Surrogate-model predictions

## TiIr3(111) [Pm-3m] on top of CoSn2(100) [I4/mcm]
ML-predicted r2SCAN+rVV10 results
W_sep: 2.74 J/m^2

## GeO2(110) [P4_2/mnm] on top of ScNiSb(110) [F-43m]
ML-predicted r2SCAN+rVV10 results
W_sep: 1.8 J/m^2

## P3121 BeF2(10-10) on Fm-3m SrCl2(110)
ML-predicted r2SCAN+rVV10 results
W_sep: 0.69 J/m^2

## Cmcm TiSi2(010) on R-3m BaTiF6(11-20)
ML-predicted r2SCAN+rVV10 results
remark: this method failed a lab check: work of separation
W_sep: 1.04 J/m^2